| Formula | Method | Remark | Work of separation per unit area [J m⁻²] |
|---|---|---|---|
| R$\bar{3}$m TlBiS$_{2}$(10$\bar{1}$1)/I4$_{1}$/amd LuVO$_{4}$(100) interface | ML-r²SCAN+rVV10 | this method failed a lab check | 0.4 |
| R-3m Ba3Nb2O8(01-12) on P63mc AlN(10-10) | ML-r²SCAN+rVV10 | this method failed a lab check | 1.6 |
| Fm$\bar{3}$m LiF(100)/I4/m Ba$_{2}$CaWO$_{6}$(001) interface | ML-r²SCAN+rVV10 | this method failed a lab check | 0.8 |
| Fm$\bar{3}$m Ar(111)/P$\bar{3}$m1 CaZn$_{2}$As$_{2}$(0001) interface | ML-r²SCAN+rVV10 | this method failed a lab check | 0.1 |
| Pm-3m ScAl3(100) on P21/c Co2Al9(001) | ML-r²SCAN+rVV10 | this method failed a lab check | 2.8 |
| P4$_{2}$/mnm MgF$_{2}$(110)/Fd$\bar{3}$m ZnGa$_{2}$O$_{4}$(100) interface | ML-r²SCAN+rVV10 | this method failed a lab check | 1.4 |
| P6/mmm YSi2(10-11) on P4/mmm CoPt(100) | ML-r²SCAN+rVV10 | this method failed a lab check | 4.2 |
| C2/c CaAl$_{4}$O$_{7}$(100)/P$\bar{4}$3m Cu$_{3}$TaSe$_{4}$(100) interface | ML-r²SCAN+rVV10 | this method failed a lab check | 0.7 |